Surrogate-model predictions

Compound, Method, Remark, Interfacial work of separation [J m⁻²]
film of cubic HfRu(100) on tetragonal Ta2B(101), estimated r2SCAN+rVV10, -, 5.47
Pm-3m Ni3Si(110) on P-4m2 InGaAs2(100) [zincblende (110)], estimated r2SCAN+rVV10, this method failed a lab check: work of separation, 3
film of tetragonal ZrS(001) on tetragonal Ba2ZrO4(001), estimated r2SCAN+rVV10, this method failed a lab check: work of separation, 0.43
Pa-3 MgTe2(100) on C2/c SrSiO3(11-1), estimated r2SCAN+rVV10, -, 0.5
NiAl(110) on N-ended Ti3AlN(001) (antiperovskite structure), estimated r2SCAN+rVV10, "this method has passed no lab check, and failed one on pairs that react", 2.69
I41/a SrMoO4(001) on Fm-3m LiBr(100), estimated r2SCAN+rVV10, -, 0.73
film of rhombohedral Ti8C5(0001) on β-MoTe2(001), estimated r2SCAN+rVV10, -, 2.34
film of hexagonal Cd(0001) on cubic LuRh2(111), estimated r2SCAN+rVV10, -, 2.87
P63/mmc AuSn(0001) on P63/mmc SrAgP(10-12), estimated r2SCAN+rVV10, this method failed a lab check: work of separation, 1.82
Pb(001) on Mo2B(101), estimated r2SCAN+rVV10, "this method has passed no lab check, and failed one on pairs that react", 2.19
film of orthorhombic Ta5B6(010) on trigonal MgBr2(0001), estimated r2SCAN+rVV10, this method failed a lab check: work of separation, 0.32
film of tetragonal WSi2(110) on SiC(110) (F-43m), estimated r2SCAN+rVV10, this method failed a lab check: work of separation, 3.02
P4/mbm Nb3B2(100) on Fd-3m HfMo2(111), estimated r2SCAN+rVV10, -, 5.12
Ag(001) on CeO2(110) (fluorite structure), estimated r2SCAN+rVV10, this method failed a lab check: a work of adhesion's change between two substrates, 0.94
film of L21 Co2FeAl(100) on bcc Cr(100), estimated r2SCAN+rVV10, -, 4.27
Pm-3m SrTiO3(110) on Pnma CaSnO3(001), estimated r2SCAN+rVV10, -, 2.92